Crystal, Symmetry, Case, Theory, Migration barrier [eV]
O24Sc9Sm3Te2, P-1, "scandium vacancy (V_Sc) diffusion, ion charge: 3, path: the easiest", ML-r2SCAN on a learned potential's paths, 2.37